Machine-learning estimates, not calculations

film of B2 ErMg(110) on TiO₂(112) [I4₁/amd]; ML-estimated r2SCAN+rVV10 (remark: this method failed a lab check: work of separation); W_sep: 2.67 J/m²
film of tetragonal CuAl₂(101) on cubic TaIr₃(100); ML-estimated r2SCAN+rVV10; W_sep: 5.03 J/m²
Fm-3m CeO2(111) on Fm-3m Tl2PtCl6(111); ML-estimated r2SCAN+rVV10; W_sep: 0.52 J/m²
film of cubic LaCd(100) on fcc Cu(110); ML-estimated r2SCAN+rVV10; W_sep: 2.73 J/m²
film of hexagonal BaAg₅(0001) on α-W(110); ML-estimated r2SCAN+rVV10; W_sep: 2.91 J/m²
film of α-Ti₃AlC₂(0001) on orthorhombic Pd₇Se₄(110); ML-estimated r2SCAN+rVV10; W_sep: 4.36 J/m²
film of orthorhombic ScGe₂(010) on orthorhombic Pd₇Se₄(010); ML-estimated r2SCAN+rVV10; W_sep: 2.8 J/m²
film of hexagonal Co(0001) on hexagonal YCu₅(101̄0); ML-estimated r2SCAN+rVV10; W_sep: 3.25 J/m²
film of perovskite Ti₃AlN(100) on fluorite-type NiSi₂(110); ML-estimated r2SCAN+rVV10; W_sep: 2.79 J/m²
C2/m CuAl(11-2) on F-43m NbRuSb(110); ML-estimated r2SCAN+rVV10 (remark: this method failed a lab check: work of separation); W_sep: 2.81 J/m²
film of rhombohedral CuInO₂(011̄2) on CaFe2O4-type SrY₂O₄(100); ML-estimated r2SCAN+rVV10; W_sep: 1.33 J/m²
film of tetragonal ZrSiSe(001) on zinc-blende ZnTe(110); ML-estimated r2SCAN+rVV10 (remark: this method failed a lab check: work of separation); W_sep: 0.22 J/m²
film of monoclinic HfTe₃(001) on α-Ge₃N₄(101̄0); ML-estimated r2SCAN+rVV10 (remark: this method failed a lab check: work of separation); W_sep: 0.94 J/m²
film of bct Pa(110) on cubic Fe₄N(111); ML-estimated r2SCAN+rVV10; W_sep: 4.48 J/m²
P63/mmc Ru(0001) on P63/mcm Sc5Si3(0001); ML-estimated r2SCAN+rVV10; W_sep: 3.9 J/m²
C2/m NbAs2(001) on C2/m HgCdO2(11-1); ML-estimated r2SCAN+rVV10 (remark: this method failed a lab check: work of separation); W_sep: 3.14 J/m²